Output of a DFT surrogate for known or invented materials (not calculations).

Task: estimate the ML-r2SCAN with HSE06 band edges result for Ru at the vanadium position in YAmV2O8 (space group #119) (remark: further charges may be stable).
Answer: (−/0) charge transition level above the VBM 2.6 eV

Q: What does ML-DFT-r2SCAN give for a-Co-Ti-B (20 at.% Ti and 16 at.% B, balance Co) (remark: a learned potential made the glass; the modulus is about 15% above a fully relaxed glass's)?
A: The modulus of elasticity is 170 GPa.

Task: estimate the ML-DFT-r2SCAN result for amorphous Al2O3 with a crystalline RuTi overlayer (remark: a learned potential made the glass).
Answer: unrelaxed interfacial separation energy per unit area 3.5 J/m2

Task: estimate the ML-DFT-r2SCAN result for Y4Sc4InSbSe6 (space group #221).
Answer: formation energy -1.6 eV per atom